Machine-learning estimates, not calculations

Calculations on P4/mmm MnPt(110) on I4/mcm Hf2Si(211) with estimated r2SCAN+rVV10 yield a work per unit area to separate the interface into two free surfaces of 4.09 J m⁻².
With estimated r2SCAN+rVV10, we obtain for NiSb$_{2}$(101) on top of ZrCoBi(100) (remark: this method failed a lab check: work of separation) a work per unit area to separate the interface into two free surfaces of 1.99 J m⁻².
Calculations on P63/mmc Ti3SiC2(0001) on Pnma NaMgF3(010) with estimated r2SCAN+rVV10 (remark: this method failed a lab check: work of separation) yield a work per unit area to separate the interface into two free surfaces of 1.17 J m⁻².
Calculations on TeO$_{3}$(0001) on top of Fe$_{2}$O$_{3}$(0001) with estimated r2SCAN+rVV10 yield a work per unit area to separate the interface into two free surfaces of 2.18 J m⁻².
With estimated r2SCAN+rVV10, we obtain for Co$_{2}$FeAl(110) on top of InGaP$_{2}$(100) [zincblende (110)] (remark: this method failed a lab check: work of separation) a work per unit area to separate the interface into two free surfaces of 2.62 J m⁻².
Calculations on Gd$_{2}$BiO$_{2}$(101) on top of TmMg(110) with estimated r2SCAN+rVV10 yield a work per unit area to separate the interface into two free surfaces of 1.93 J m⁻².
Calculations on LaNi$_{2}$(100) on top of NbGa$_{3}$(112) with estimated r2SCAN+rVV10 yield a work per unit area to separate the interface into two free surfaces of 2.96 J m⁻².
With estimated r2SCAN+rVV10, we obtain for Immm V3B4(001) on Fm-3m NdTe(100) a work per unit area to separate the interface into two free surfaces of 2.23 J m⁻².